# Properties predicted by machine learning for materials that may not exist (not calculations)

With ML-r²SCAN+rVV10 with HSE06 band edges, we obtain for the BaMg2Bi2 (0001)/Cs2O (0001) heterointerface a VBO (film − the substrate) of -0.29 eV. With ML-r²SCAN+rVV10 with HSE06 band edges, we obtain for the CsCl (110)/PtGeSe (010) heterointerface a VBO (film − the substrate) of -1.38 eV. Calculations on Pnma Sr3SiO(010) on R-3c AlF3(01-12) with ML-r²SCAN+rVV10 with HSE06 band edges yield a VBO (film − the substrate) of 7.04 eV. Calculations on the hexagonal GaN (0001)A/Bi2Te2Se (0001) heterointerface with ML-r²SCAN+rVV10 with HSE06 band edges yield a VBO (film − the substrate) of -1.86 eV. Calculations on R-3m CdCl2(0001) on I222 Ag2BaSnSe4(010) with ML-r²SCAN+rVV10 with HSE06 band edges yield a VBO (film − the substrate) of -3.80 eV. Calculations on the TlI (001)/GeSe (100) heterointerface with ML-r²SCAN+rVV10 with HSE06 band edges yield a VBO (film − the substrate) of -0.79 eV. With ML-r²SCAN+rVV10 with HSE06 band edges, we obtain for the NaBr (100)/SbI3 (01-12) heterointerface a VBO (film − the substrate) of -0.78 eV. With ML-r²SCAN+rVV10 with HSE06 band edges, we obtain for the GeS (001)/BaSrTi2O6 (100) [perovskite (110)] heterointerface a VBO (film − the substrate) of 2.41 eV. Calculations on the Zn2V2O7 (021)/BaMgF4 (010) heterointerface with ML-r²SCAN+rVV10 with HSE06 band edges yield a VBO (film − the substrate) of 2.10 eV. With ML-r²SCAN+rVV10 with HSE06 band edges, we obtain for the RbNdS2 (0001)/Mg2Ge (110) heterointerface (remark: 4f levels left out) a VBO (film − the substrate) of 0.13 eV. With ML-r²SCAN+rVV10 with HSE06 band edges, we obtain for the TiNb3O6 (10-11)/Cs2TeCl6 (110) heterointerface a VBO (film − the substrate) of 1.87 eV. With ML-r²SCAN+rVV10 with HSE06 band edges, we obtain for the Au2O3 (010)/CuGaS2 (110) heterointerface a VBO (film − the substrate) of -0.60 eV. Calculations on the Sb2S3 (100)/Pr2O2S (01-11) heterointerface with ML-r²SCAN+rVV10 with HSE06 band edges (remark: 4f levels left out) yield a VBO (film − the substrate) of 0.54 eV. With ML-r²SCAN+rVV10 with HSE06 band edges, we obtain for the WS2 (0001)/AlInP2 (100) [zincblende (110)] heterointerface a VBO (film − the substrate) of 0.32 eV. Calculations on the tetragonal ZrO2 (001)/KSmS2 (10-14) heterointerface with ML-r²SCAN+rVV10 with HSE06 band edges (remark: 4f levels left out) yield a VBO (film − the substrate) of -2.65 eV. With ML-r²SCAN+rVV10 with HSE06 band edges, we obtain for the InGaO3 (11-20)/trigonal La2O3 (01-11) heterointerface a VBO (film − the substrate) of -0.57 eV. Calculations on Pmc21 ScAlN2(010) [wurtzite (10-10)] on Pm-3m Ca3BiN(110) with ML-r²SCAN+rVV10 with HSE06 band edges yield a VBO (film − the substrate) of -2.58 eV. With ML-r²SCAN+rVV10 with HSE06 band edges, we obtain for the InAs (100)/MgBr2 (0001) heterointerface a VBO (film − the substrate) of 3.66 eV. With ML-r²SCAN+rVV10 with HSE06 band edges, we obtain for the SrMg2Sb2 (10-11)/InP (110) heterointerface a VBO (film − the substrate) of 0.70 eV. With ML-r²SCAN+rVV10 with HSE06 band edges, we obtain for the CsCl (110)/BiInO3 (100) heterointerface a VBO (film − the substrate) of -1.12 eV. Calculations on the MgGeAs2 (100)/CaCrO4 (100) heterointerface with ML-r²SCAN+rVV10 with HSE06 band edges yield a VBO (film − the substrate) of 3.14 eV. Calculations on the GdAlO3 (100)/WO3 (001) heterointerface with ML-r²SCAN+rVV10 with HSE06 band edges (remark: 4f levels left out) yield a VBO (film − the substrate) of 0.60 eV. With ML-r²SCAN+rVV10 with HSE06 band edges, we obtain for Pm-3m SrZrO3(110) on R-3c Al2O3(01-12) a VBO (film − the substrate) of 0.40 eV. Calculations on the K2PtCl4 (001)/Xe (100) heterointerface with ML-r²SCAN+rVV10 with HSE06 band edges yield a VBO (film − the substrate) of 3.32 eV.